Estimated by a model fitted to DFT

We ran ML-predicted r²SCAN+rVV10 on ZnPdF₆ (011̄2) [R3̄] on a K₂SiF₆ (111) [Fm3̄m] substrate and found that its work of separation (WoS) is 0.21 J m⁻².
We ran ML-predicted r²SCAN+rVV10 on ZnAl₂Te₄ (100) [I4̄] on a CdS (110) [F4̄3m] substrate and found that its work of separation (WoS) is 0.19 J m⁻².
We ran ML-predicted r²SCAN+rVV10 on CuTe (001) [Pmmn] on a Mo₂N (100) [I4₁/amd] substrate and found that its work of separation (WoS) is 1.27 J m⁻².
We ran ML-predicted r²SCAN+rVV10 on Ta₂C (0001) [P3̄m1] on a ZnS (110) [F4̄3m] substrate (remark: this method failed a lab check: work of separation) and found that its work of separation (WoS) is 2.66 J m⁻².
We ran ML-predicted r²SCAN+rVV10 on ScB₁₂ (100) [Fm3̄m] on a HfSiS (001) [P4/nmm] substrate and found that its work of separation (WoS) is 1.23 J m⁻².
When Hf₅Te₄ (110) [I4/m] on an InSe (0001) [P6₃/mmc] substrate is calculated with ML-predicted r²SCAN+rVV10 (remark: this method failed a lab check: work of separation), the work of separation (WoS) is 0.53 J m⁻².
When P4/mmm TaRu(110) on I4/mmm Sr4P2O(101) is calculated with ML-predicted r²SCAN+rVV10 (remark: this method failed a lab check: work of separation), the work of separation (WoS) is 1.8 J m⁻².
When VNi₃ (001) [I4/mmm] on a K₃AuO (100) [Pm3̄m] substrate is calculated with ML-predicted r²SCAN+rVV10 (remark: this method failed a lab check: work of separation), the work of separation (WoS) is 1.16 J m⁻².
We ran ML-predicted r²SCAN+rVV10 on LaH₂ (111) [Fm3̄m] on a Sr₂Si (100) [Pnma] substrate (remark: this method failed a lab check: work of separation) and found that its work of separation (WoS) is 0.67 J m⁻².
We ran ML-predicted r²SCAN+rVV10 on ZrIr₃ (100) [Pm3̄m] on a Na₂S (111) [Fm3̄m] substrate (remark: this method failed a lab check: work of separation) and found that its work of separation (WoS) is 0.79 J m⁻².
When LaCd (110) [Pm3̄m] on a K₂Te (111) [Fm3̄m] substrate is calculated with ML-predicted r²SCAN+rVV10 (remark: this method failed a lab check: work of separation), the work of separation (WoS) is 0.41 J m⁻².
When Co(0001) on Sn-ended CaSnO3(010) (orthorhombic perovskite structure) is calculated with ML-predicted r²SCAN+rVV10 (remark: this method failed a lab check: a work of adhesion's change between two substrates), the interfacial cleavage energy is 1.99 J m⁻².